Estimates, from a fitted model

compound | ML-estimated enthalpy of formation [eV per atom]
rubidium tin hydride Rb2SnH6, -0.14
CrIr intermetallic, -0.18
lanthanum oxide La5O9, -3.53
Ca0.99Sr0.01O0.97, -3.30
AgBrF4, -1.04
KSe [P-62m], -1.10
CoPH2O5, -1.72
lithium aluminum sulfide Li2Al2S4, -1.50
cesium ruthenium oxide Cs4RuO4, -1.47
VIr2 intermetallic, -0.40
RbNdGeO4 [Pbcn], -2.75
Li10Sn3 intermetallic, -0.42
palladium bromide PdBr4, -0.26
chromium titanium oxide Cr3Ti9O22, -3.07
AlGe3F15, -2.83
Sb7Pd3, -0.35